LuSiBO₅ [No. 14]; ML-DFT-r2SCAN; electronic permittivity: 3.20